ZnNaRbH4O3 (space group #156) by ML-r2SCAN+rVV10 and r2SCAN -> hole Fröhlich parameter αh 10
S4Cl2O15 (space group P1) by ML-r2SCAN+rVV10 and r2SCAN -> hole Fröhlich parameter αh 12
Ca3Ga2As4 (space group C2/c) by ML-r2SCAN+rVV10 and r2SCAN -> hole Fröhlich parameter αh 0.6
GaScCuO4 (space group #2) by ML-r2SCAN -> hole Fröhlich parameter αh 5
ScK3Br6 (space group #14) by ML-r2SCAN+rVV10 and r2SCAN -> hole Fröhlich parameter αh 11
SnGaAuSe4 (space group #82) by ML-r2SCAN+rVV10 and r2SCAN -> hole Fröhlich parameter αh 0.6
Ca2BeAs2 (space group Cmc21) by ML-r2SCAN -> hole Fröhlich parameter αh 0.8
La3CuVSe7 (space group P63) by ML-r2SCAN+rVV10 and r2SCAN -> hole Fröhlich parameter αh 1.8
ZnSb2 (space group #92) by ML-r2SCAN -> hole Fröhlich parameter αh 0.10
Bi4Au3Dy3 (space group #220) by ML-r2SCAN -> hole Fröhlich parameter αh 0.25
MgSr2BaGe2O8 (space group #164) by ML-r2SCAN -> hole Fröhlich parameter αh 8
Ag2Ta2Ca3SrO12 (space group #12) by ML-r2SCAN -> hole Fröhlich parameter αh 3
Ta2SeO3F2 (space group #146) by ML-r2SCAN -> hole Fröhlich parameter αh 3
LiLaBaS3 (space group #63) by ML-r2SCAN+rVV10 and r2SCAN -> hole Fröhlich parameter αh 3.1
Cu4La4O4Se3Te (space group #99) by ML-r2SCAN -> hole Fröhlich parameter αh 1.6
AgBeGaSe3 (space group Cm) by ML-r2SCAN -> hole Fröhlich parameter αh 0.8
YPS4 (yttrium thiophosphate) (space group #15) by ML-r2SCAN+rVV10 and r2SCAN -> hole Fröhlich parameter αh 1.9
PaMg2Tl3Te6 (space group #12) by ML-r2SCAN+rVV10 and r2SCAN -> hole Fröhlich parameter αh 1.1
SnGeTeSe (space group #26) by ML-r2SCAN -> hole Fröhlich parameter αh 0.4
TiHgCs2S4 (space group #11) by ML-r2SCAN+rVV10 and r2SCAN -> hole Fröhlich parameter αh 5
K2Cs4SbAs (space group #187) by ML-r2SCAN+rVV10 and r2SCAN -> hole Fröhlich parameter αh 3.0
InTmS3 (space group #36) by ML-r2SCAN+rVV10 and r2SCAN -> hole Fröhlich parameter αh 1.7
Rb3BP2O8 (space group #2) by ML-r2SCAN -> hole Fröhlich parameter αh 19
Mg2Ge3O8 (space group R-3m) by ML-r2SCAN -> hole Fröhlich parameter αh 6